Surrogate-model predictions

Crystal; Functional; Remark; Result
palmierite-type Ba3V2O8(0001) with a cubic RbBr(100) overlayer; ML-r2SCAN+rVV10; -; separation work 0.4 J/m^2
TiAl(101) on top of NbN(110) (rock salt structure); ML-r2SCAN+rVV10; this method has passed no lab check, and failed one on pairs that react; ideal work of separation (W_sep) 3.6 J/m^2
rhombohedral CdCl2(0001) with a rhombohedral Ni3C(11-23) overlayer; ML-r2SCAN+rVV10; this method failed a lab check: work of separation; separation work 0.4 J/m^2
cubic SrO(100) with a cubic PtAl(100) overlayer; ML-r2SCAN+rVV10; this method failed a lab check: work of separation; separation work 1 J/m^2
rock-salt ErAs(100) with a hexagonal VP(10-10) overlayer; ML-r2SCAN+rVV10; -; separation work 1.2 J/m^2
hcp Os(0001) with a tetragonal TiAl3(112) overlayer; ML-r2SCAN+rVV10; -; separation work 4.6 J/m^2
rhombohedral KHoS2(10-14) with a tetragonal Sn(110) overlayer; ML-r2SCAN+rVV10; this method failed a lab check: work of separation; separation work 0.6 J/m^2
P21/m TaSe3(001) on P63/mmc AuSn(10-11); ML-r2SCAN+rVV10; -; separation work 0.8 J/m^2
tetragonal MoO2(101) with a tetragonal Ta2Ni(110) overlayer; ML-r2SCAN+rVV10; -; separation work 4.3 J/m^2
cubic AcH2(111) with a cubic V3Sn(100) overlayer; ML-r2SCAN+rVV10; -; separation work 2 J/m^2
Fm-3m CoSi2(110) on Pm-3n V3Si(110); ML-r2SCAN+rVV10; -; separation work 4.6 J/m^2
trigonal Mg4Ta2O9(0001) with a fcc Au(111) overlayer; ML-r2SCAN+rVV10; this method failed a lab check: work of separation; separation work 0.9 J/m^2
cubic Li2S(110) with a rhombohedral Al2O3(0001) overlayer; ML-r2SCAN+rVV10; -; separation work 1.8 J/m^2
monoclinic ZrS3(001) with a CsCl-type NdCd(100) overlayer; ML-r2SCAN+rVV10; this method failed a lab check: work of separation; separation work 2.6 J/m^2
rhombohedral TlBiS2(10-14) with a cubic GaSb(110) overlayer; ML-r2SCAN+rVV10; -; separation work 0.5 J/m^2
tetragonal LaOF(100) with an antiperovskite Ti3InN(100) overlayer; ML-r2SCAN+rVV10; this method failed a lab check: work of separation; separation work 1.3 J/m^2
scheelite CaWO4(001) with a tetragonal AgAlS2(101) overlayer; ML-r2SCAN+rVV10; -; separation work 0.6 J/m^2
rhombohedral Ni3C(10-14) with a cubic TaN(100) overlayer; ML-r2SCAN+rVV10; -; separation work 3.5 J/m^2
orthorhombic SrNbO3(010) with a tetragonal Mo2B(001) overlayer; ML-r2SCAN+rVV10; -; separation work 4.3 J/m^2
I41/a CaMoO4(112) on P21/m PbTi3O7(001); ML-r2SCAN+rVV10; -; separation work 0.9 J/m^2
orthorhombic Sr2Ge(010) with a tetragonal Ta2B(101) overlayer; ML-r2SCAN+rVV10; this method failed a lab check: work of separation; separation work 2.2 J/m^2
orthorhombic AlTaO4(010) with a tetragonal WSi2(001) overlayer; ML-r2SCAN+rVV10; this method failed a lab check: work of separation; separation work 1.9 J/m^2
La(001) on top of O-ended PdCoO2(0001) (delafossite structure); ML-r2SCAN+rVV10; this method has passed no lab check, and failed one on pairs that react; ideal work of separation (W_sep) 5.2 J/m^2
orthorhombic CoB(001) with a C15 HfMo2(111) overlayer; ML-r2SCAN+rVV10; -; separation work 5.7 J/m^2
trigonal Ta2C(01-11) with a cubic MgPd(100) overlayer; ML-r2SCAN+rVV10; -; separation work 3.4 J/m^2
orthorhombic Bi2SiO5(100) with a cubic TiW(111) [bcc (111)] overlayer; ML-r2SCAN+rVV10; this method failed a lab check: work of separation; separation work 4.9 J/m^2
Fm-3m HfC(100) on Im-3m K(100); ML-r2SCAN+rVV10; -; separation work 0.6 J/m^2
P4/nmm TaMoN(001) on Cmcm ZrSi(001); ML-r2SCAN+rVV10; -; separation work 1.8 J/m^2
P-31m Ta2N(0001) on R-3m RbPrSe2(10-14); ML-r2SCAN+rVV10; this method failed a lab check: work of separation; separation work 1.5 J/m^2
P-421c Pd4Se(100) on P-3m1 CaI2(0001); ML-r2SCAN+rVV10; this method failed a lab check: work of separation; separation work 0.6 J/m^2
fcc Co(110) with a tetragonal Sn(100) overlayer; ML-r2SCAN+rVV10; -; separation work 3 J/m^2
half-Heusler DyNiSb(110) with a hexagonal Hf(0001) overlayer; ML-r2SCAN+rVV10; this method failed a lab check: work of separation; separation work 3 J/m^2